ML-DFT-r2SCAN predicts that ScTlC2 (P4/nmm) has a phonon-limited resistivity at 300 K of 18.9 μΩ cm.
ML-DFT-PBEsol predicts that Mg3Co4Cu2Se12 (C2/m) has a phonon-limited resistivity at 300 K of 107 μΩ cm.